Wherever a method is named below, the value is a machine-learned estimate of what it would give, not a calculation or measurement. Some random noise has been added.

Evaluating the defect binding energy (pair and separate parts all uncharged, positive means bound) for a complex of Bi on the Si sublattice and the Ru interstitial at nearest-neighbour separation in SiGe, ordered as zinc blende (the real alloy is random) with ML-predicted HSE06 gives -0.1 eV.
With exchange and correlation described by ML-predicted HSE06, the pair dissociation energy (energy needed to split the neutral pair into isolated neutral defects) for silicon containing Ni substituting for Si and the N_Si substitutional defect as nearest neighbours is 2.30 eV.
System: the Zr_Ge substitutional defect directly beside the N_Ge substitutional defect in SiGe, ordered as zinc blende (the real alloy is random); functional: ML-predicted HSE06; pair dissociation energy (energy needed to split the neutral pair into isolated neutral defects): 2.3 eV.
If ML-predicted HSE06 is used for one B atom in place of a host Ge atom paired with the Bi_Si substitutional defect at nearest-neighbour distance in SiGe, ordered as zinc blende (the real alloy is random) (remark: all defects neutral), the resulting pair binding energy is about 1.7 eV.
Going by ML-predicted HSE06, the total cluster binding energy for the vacancy-dopant cluster InBV in Si (Fd-3m) (remark: all defects neutral) should be 2.8 eV.
The ML-predicted HSE06 prediction for the defect binding energy (pair and separate parts all uncharged, positive means bound) of a substitutional Cr atom adjacent to the vanadium interstitial in Ge is about 2.93 eV.
